Surrogate-model predictions

compound & theory & remark & ideal work of separation [J/m^2] \\
\hline
LaMg(100) (Pm-3m)/SrPd2(110) (Fd-3m) interface & ML-predicted r2SCAN+rVV10 & - & 2.76 \\
P-6m2 NbN(10-11) on Pm-3m SrMg(111) & ML-predicted r2SCAN+rVV10 & - & 2.03 \\
Pnma PdGe(011) on R-3m Ca2AsI(0001) & ML-predicted r2SCAN+rVV10 & this method failed a lab check: work of separation & 0.32 \\
Ti3Ge(101) (I-4)/Ti(10-11) (P63/mmc) interface & ML-predicted r2SCAN+rVV10 & - & 3.91 \\
R-3m RbSmSe2(10-11) on R-3m RbLuSe2(10-11) & ML-predicted r2SCAN+rVV10 & - & 0.62 \\
ZrGe2(010) (Cmcm)/InP(100) (F-43m) interface & ML-predicted r2SCAN+rVV10 & this method failed a lab check: work of separation & 2.24 \\
CaS(100) (Fm-3m)/LaOF(100) (P4/nmm) interface & ML-predicted r2SCAN+rVV10 & - & 1.08 \\
Cu3Al(100) (Pmmn)/MoSe2(0001) (P63/mmc) interface & ML-predicted r2SCAN+rVV10 & this method failed a lab check: work of separation & 0.57 \\
CaAg(001) (Cmcm)/BaNbO3(100) (Pm-3m) interface & ML-predicted r2SCAN+rVV10 & - & 1.57 \\
Fm-3m ScAs(100) on P63/mmc V2AlC(0001) & ML-predicted r2SCAN+rVV10 & - & 3.04 \\
P42/mnm MoO2(101) on Pmmn Cu3Sn(100) & ML-predicted r2SCAN+rVV10 & - & 1.55 \\
RuAl(111) (Pm-3m)/WS2(0001) (P63/mmc) interface & ML-predicted r2SCAN+rVV10 & this method failed a lab check: work of separation & 1.38 \\